{"compound": "tetragonal Sr2Pt3NiGa4", "space_group": "P-4m2", "method": "ML-r²SCAN", "interband ε2 (0.5 eV)": 87}
{"compound": "tetragonal CuAu2Zn", "space_group": "P4/mmm", "method": "ML-r²SCAN", "interband ε2 (0.5 eV)": 44.5}
{"compound": "cubic Ca12Zn6Cu", "space_group": "Im-3", "method": "ML-r²SCAN", "interband ε2 (0.5 eV)": 97}
{"compound": "cubic Mg4CaTa3S12", "space_group": "Im-3m", "method": "ML-r²SCAN", "interband ε2 (0.5 eV)": 1.55}
{"compound": "orthorhombic Al3Ga5PdAu2", "space_group": "Cmmm", "method": "ML-r²SCAN", "interband ε2 (0.5 eV)": 93}
{"compound": "orthorhombic TiCuGaSi2", "space_group": "Cmcm", "method": "ML-r²SCAN", "interband ε2 (0.5 eV)": 52}
{"compound": "tetragonal CaZn4", "space_group": "I4/mmm", "method": "ML-r²SCAN", "interband ε2 (0.5 eV)": 47}
{"compound": "tetragonal Pd5InSi4", "space_group": "P4/mmm", "method": "ML-r²SCAN", "interband ε2 (0.5 eV)": 56}
{"compound": "orthorhombic Mg6Pd5Au", "space_group": "Cmmm", "method": "ML-r²SCAN", "interband ε2 (0.5 eV)": 62}
{"compound": "cubic MoNi2Cu", "space_group": "Fm-3m", "method": "ML-r²SCAN", "interband ε2 (0.5 eV)": 63}
{"compound": "WCu5Au6", "space_group": "Immm", "method": "ML-r²SCAN", "interband ε2 (0.5 eV)": 97}
{"compound": "hexagonal Mg4Ga2CuSi", "space_group": "P-6m2", "method": "ML-r²SCAN", "interband ε2 (0.5 eV)": 25.8}
{"compound": "tetragonal TiTaCu2Ge4", "space_group": "P4mm", "method": "ML-r²SCAN", "interband ε2 (0.5 eV)": 26.2}
{"compound": "SrMgIn2", "space_group": "Fmm2", "method": "ML-r²SCAN+rVV10", "interband ε2 (0.5 eV)": 36.9}
{"compound": "La2Cr4BeSn3", "space_group": "P-4m2", "method": "ML-r²SCAN", "interband ε2 (0.5 eV)": 26.8}
{"compound": "rhombohedral LaNiCu2", "space_group": "R3m", "method": "ML-r²SCAN", "interband ε2 (0.5 eV)": 74}
{"compound": "monoclinic Y4Rh2Au3", "space_group": "C2/m", "method": "ML-r²SCAN", "interband ε2 (0.5 eV)": 68}
{"compound": "cubic LuMn26Co27", "space_group": "Pm-3m", "method": "ML-r²SCAN", "interband ε2 (0.5 eV)": 61}
{"compound": "orthorhombic SnCeCa", "space_group": "Imm2", "method": "ML-r²SCAN", "interband ε2 (0.5 eV)": 15.4}
{"compound": "tetragonal Ti2MnZn2Pt4N3", "space_group": "P4/mmm", "method": "ML-r²SCAN", "interband ε2 (0.5 eV)": 43.7}
{"compound": "triclinic CaZn2Au9", "space_group": "P-1", "method": "ML-r²SCAN", "interband ε2 (0.5 eV)": 111}
{"compound": "triclinic Y22Sc26Cu7Ir14Pd6", "space_group": "P1", "method": "ML-r²SCAN", "interband ε2 (0.5 eV)": 75}
{"compound": "tetragonal Ag3InSn2", "space_group": "I4/mmm", "method": "ML-r²SCAN", "interband ε2 (0.5 eV)": 79}
{"compound": "tetragonal Al2ZrInN", "space_group": "P4/mmm", "method": "ML-r²SCAN", "interband ε2 (0.5 eV)": 43.6}
{"compound": "monoclinic Y4AsSiS2", "space_group": "P2/m", "method": "ML-r²SCAN", "interband ε2 (0.5 eV)": 1.73}
{"compound": "trigonal TiNb3Sm2C2", "space_group": "P3m1", "method": "ML-r²SCAN", "interband ε2 (0.5 eV)": 67}
{"compound": "hexagonal YbTiIr", "space_group": "P-62m", "method": "ML-r²SCAN", "interband ε2 (0.5 eV)": 67}
{"compound": "Y2CoRhSi2", "space_group": "P-4m2", "method": "ML-r²SCAN", "interband ε2 (0.5 eV)": 33.3}
{"compound": "monoclinic Ni8AuAg2", "space_group": "C2/m", "method": "ML-r²SCAN", "interband ε2 (0.5 eV)": 94}
{"compound": "InTa2N2", "space_group": "Amm2", "method": "ML-r²SCAN", "interband ε2 (0.5 eV)": 23.1}
{"compound": "trigonal Co2Pd3Pt5Rh2", "space_group": "P-3m1", "method": "ML-r²SCAN", "interband ε2 (0.5 eV)": 145}
{"compound": "Mg3Sn7RuPt28Rh7", "space_group": "P1", "method": "ML-r²SCAN", "interband ε2 (0.5 eV)": 112}